Compound; Symmetry; Method; Result
Cs3KIn2Sn2Br14; I4/mcm; ML-r²SCAN+rVV10; effective mass of holes 1.1 m₀
ScBe₃As₃; R3̄, no. 148; ML-r²SCAN; effective mass of holes 0.26 m₀
Au2(O2)F6; Ibam; ML-r²SCAN+rVV10; effective mass of holes 2.9 m₀
AmMn₃In₄O₁₂; R3̄, no. 148; ML-r²SCAN+U; effective mass of holes 4 m₀
Li2CO3; C2/c; ML-r²SCAN; effective mass of holes 5 m₀
AgMgCl3; C2/m; ML-r²SCAN; effective mass of holes 3.2 m₀
CaZn2CrO6; C2/c; ML-r²SCAN; effective mass of holes 3 m₀
K2LiVO4; P21; ML-r²SCAN; effective mass of holes 11 m₀
Li₃YSc₂S₆; Imm2, no. 44; ML-r²SCAN; effective mass of holes 0.8 m₀
Tb₂TlZnAgS₅; C2/m, no. 12; ML-r²SCAN+rVV10; effective mass of holes 0.8 m₀
In₁₅RhSe₁₆S₈; P1, no. 1; ML-r²SCAN, averaged at 300 K, over all directions; direction-averaged hole mass 6 m₀
TiP2O7; P21/c; ML-r²SCAN; effective mass of holes 7 m₀